| formula | symmetry | functional | bulk modulus [GPa] |
|---|---|---|---|
| V2Ta2Se3S3 | P-62m | ML-DFT (r2SCAN) | 64 |